Values estimated by a neural network for possibly hypothetical materials:

With ML-RPBE, we obtain for a (100)-oriented surface of FeLu<sub>8</sub>Mn<sub>3</sub>O<sub>24</sub>V<sub>4</sub> (P2<sub>1</sub>/c) an E<sub>ads</sub> of OH (RPBE) of -1.1 eV. With ML-RPBE, we obtain for a (100)-oriented surface of cubic Laves phase Al<sub>2</sub>U an energy of hydrogen adsorption with the revised Perdew–Burke–Ernzerhof (RPBE) functional of -0.3 eV. Calculations on a (111)-oriented surface of Al<sub>8</sub>CuSc<sub>2</sub> (Pnma) with ML-RPBE yield an E<sub>ads</sub> of HCOO (RPBE) of -2.3 eV. Calculations on a (10-14)-oriented surface of GeMgO<sub>2</sub> (R-3m) with an ML model of the study of adsorption in HSE06+D4 (starting from r²SCAN's structures) yield an energy of adsorption of H<sub>2</sub>O from the D4-corrected HSE06 hybrid functional of -0.6 eV. With ML-RPBE, we obtain for a (10-10)-oriented surface of InNb<sub>2</sub>PtTi<sub>4</sub> (P-3) an E<sub>ads</sub> of OH (RPBE) of -2.1 eV. With ML-RPBE, we obtain for the (112) surface of BaPdPtAl2 (P4/nmm) an energy of sulfur adsorption with the revised Perdew–Burke–Ernzerhof (RPBE) functional of -1.8 eV. With an ML model of the study of adsorption in HSE06+D4 (starting from r²SCAN's structures), we obtain for a (111)-oriented surface of BiLa<sub>3</sub>O<sub>6</sub> (Ia-3) an energy of adsorption of OH from the D4-corrected HSE06 hybrid functional of 0.8 eV. With an ML model of the study of adsorption in HSE06+D4 (starting from r²SCAN's structures), we obtain for the (001) surface of Rh4ZnIn3 (P4/mmm) an energy of adsorption of OH from the D4-corrected HSE06 hybrid functional of 0.0 eV. With ML-RPBE, we obtain for a (001)-oriented surface of Al<sub>7</sub>GaGe<sub>16</sub> (F222) an energy of hydrogen adsorption with the revised Perdew–Burke–Ernzerhof (RPBE) functional of 0.0 eV. With ML-RPBE, we obtain for a (001)-oriented surface of CoIrNd<sub>2</sub>Si<sub>2</sub> (I-42m) an E<sub>ads</sub> of CO (RPBE) of -1.1 eV. Calculations on a (001)-oriented surface of Au<sub>2</sub>CdS<sub>4</sub>Si (P-4) with an ML model of the study of adsorption in HSE06 (starting from r²SCAN+rVV10's structures) yield a HSE06 ΔE<sub>ads</sub>(C) of 4.8 eV. Calculations on the (101) surface of La2MoC2 (P42/mnm) with ML-RPBE yield an energy of nitrogen adsorption with the revised Perdew–Burke–Ernzerhof (RPBE) functional of -1.7 eV.